# Neural-network predictions (not calculations)

cubic K₂Sr₃CdN₂O₉ (Pm-3m)
functional: ML-r2SCAN+rVV10, quasi-harmonic to first order
mean linear thermal expansion at 300 K by r2SCAN: 20.3 10⁻⁶/K

orthorhombic RhNbO₄ (P2₁2₁2)
functional: ML-r2SCAN
mean linear thermal expansion at 300 K: 4.4 ppm/K

trigonal Be₉Si₂Ag₂S₁₄ (P31m)
functional: ML-r2SCAN
mean linear thermal expansion at 300 K: 8.0 ppm/K

orthorhombic CrFeB₈ (P2₁2₁2)
functional: ML-r2SCAN, quasi-harmonic to first order
mean linear thermal expansion at 300 K by r2SCAN: 5.4 10⁻⁶/K